Values estimated by a neural network for materials that may not exist:

ML-r2SCAN+rVV10 gives Bi<sub>2</sub>Ba<sub>14</sub>As<sub>5</sub>P<sub>2</sub> in I-42d a G of 16.6 GPa.
ML-r2SCAN+rVV10 predicts that In<sub>2</sub>LiPS<sub>2</sub> in I-4m2 has a G of 21.1 GPa.